Values estimated by a neural network for known or invented materials.

ML-r2SCAN+U+rVV10 gives Ti3OBr7 (P3m1, trigonal) a hole effective mass mp* of 7.2 m₀.